Task: estimate the ML-r2SCAN meta-GGA result for rhombohedral V8Ag14Sn7Mo2Rh9 in No. 160.
Answer: maximum plasma frequency 2.08 eV

Q: What does ML-r2SCAN meta-GGA give for triclinic ZrV8Ni5AgRh5 in No. 1?
A: The imaginary part of the interband dielectric function at 1 eV is 57.

Q: What does ML-r2SCAN meta-GGA give for monoclinic LiAg3Ti2O6 in No. 12 (at 300 K)?
A: The κ_lat is 5.7 W/(m·K).

Task: estimate the ML-r2SCAN meta-GGA result for orthorhombic Sr2GaScSe5 in No. 36.
Answer: predicted fundamental gap including spin–orbit effects 1.60 eV

Task: estimate the ML-r2SCAN meta-GGA result for rhombohedral Co3MgNi4 in No. 166.
Answer: elastic stiffness C12 123 GPa

Task: estimate the ML-r²SCAN+rVV10 result for orthorhombic LiK2CdCl5 in No. 36.
Answer: predicted smallest direct gap including spin–orbit coupling (SOC) 4.30 eV

Task: estimate the ML-r2SCAN meta-GGA result for tetragonal VNb4Mo5 in No. 123.
Answer: elastic stiffness C11 384 GPa

Q: What does ML-r²SCANh give for K3CuS2 in I4132?
A: The calculated density is 2.25 g cm⁻³.

Task: estimate the ML-r²SCAN+U result for orthorhombic Ba2CoGaO5 in No. 36.
Answer: slope of E_g versus pressure -4 meV/GPa

Q: What does ML-r2SCAN meta-GGA give for hexagonal Mo3Au in No. 194?
A: The maximum plasma frequency is 5.32 eV.

Q: What does ML-r²SCAN+rVV10 give for rhombohedral Rb2Na2CdP2 in No. 166?
A: The predicted smallest direct gap including spin–orbit coupling (SOC) is 1.15 eV.

Q: What does ML-r2SCAN meta-GGA give for monoclinic Zr15As3Au3N7 in No. 12?
A: The SOC-corrected cohesive energy is 6.26 eV per atom.

Q: What does ML-r²SCAN+rVV10 give for Cu(111) on MoC(10−10) (tungsten carbide structure) (remark: this method failed a lab check)?
A: The W_ad (capped at 2γ_metal) is 3.79 J m-2.

Q: What does ML-r2SCAN meta-GGA give for rhombohedral BaCa3Zn8 in No. 160?
A: The intensity reflection coefficient at 550 nm is 71.1 %.

Task: estimate the ML-r2SCAN meta-GGA result for monoclinic RaCuAs2O7 in No. 14.
Answer: electron DOS mass m_de 14.6 m0

Task: estimate the ML-r2SCAN meta-GGA result for monoclinic Zr2TaVSb2 in No. 5.
Answer: real dielectric function ε_1(633 nm) 4.1

Q: What does ML-r²SCAN+rVV10 with HSE06 band edges give for the orthorhombic Rh2O3(010)/cubic GaAs(100) interface, coincidence cell 2?
A: The CBO (film relative to the substrate) is 0.32 eV.

Task: estimate the ML-r²SCAN + SOC result for cubic Ba4P2Te in No. 227.
Answer: r2SCAN band gap with spin-orbit coupling 1.30 eV

Task: estimate the ML-r²SCAN+rVV10 result for triclinic VMo2Se6 in No. 2.
Answer: calculated density 6.30 g cm⁻³

Task: estimate the ML-r2SCAN meta-GGA result for orthorhombic MgNb5 in No. 65.
Answer: elastic stiffness C13 109 GPa

Q: What does ML-r2SCAN meta-GGA give for Ti4Ir5Hg in P4/mmm?
A: The imaginary part of the interband dielectric function at 1 eV is 25.9.

Q: What does ML-r2SCAN meta-GGA give for KSnF3 in Pnma?
A: The Debye temperature (Θ_D) is 208 K.

Task: estimate the ML-r²SCAN shifted to the HSE06 gap result for monoclinic Ca3RuO5 in No. 4.
Answer: energy at which direct absorption first reaches 10 per micrometre 2.13 eV

Q: What does ML-r²SCAN + SOC give for rhombohedral Sc2SnS4 in No. 166?
A: The SOC-induced conduction-band spin splitting is 0.0 meV.